Estimates, from a fitted model

Columns: ML-estimated linear thermal expansion coefficient [10⁻⁶/K]; ML-estimated polycrystalline bulk modulus [GPa]; ML-estimated heat conductivity [W/(cm K)]; ML-estimated formation enthalpy [eV/atom]; ML-estimated atomic volume [Å³]
Pt0.8Rh0.2, 9.0 265 0.54 0.03 14.79
Tl3HSe2O8, 32.4 26.7 0.0076 -0.91 16.53
Co1.3Cu1.7O4, 9.4 164 0.063 -1.00 9.66
trigonal CsYTe2O8 (P-3, #147), 12.1 51 0.0228 -1.92 16.40
FeAgS, 14.4 74 0.0167 -0.28 17.11
CeY6O27F9, 17.4 36.4 0.0191 -2.16 14.86
Fe1.25Ga0.75N0.721C0.159, 11.2 179 0.050 -0.29 10.94
Ti(SeS3)2, 20.2 15.6 0.0164 -0.50 23.6
Sr3Al2P4, 11.4 56 0.0239 -1.15 24.9
Dy0.7Ce0.3, 9.0 33.5 0.075 -0.04 32.5
RbTa3(MoO6)2, 6.5 132 0.0320 -2.67 13.64
Ga0.7Sc0.3N, 4.9 170 0.128 -1.06 12.05
Co0.19OZn0.81, 6.1 144 0.105 -1.71 11.90
cubic Hf4TaSi0.094C4.606 (Fm-3m, #225), 7.4 251 0.248 -1.01 12.47
MgFeSi2O6, 8.8 130 0.0469 -2.86 10.44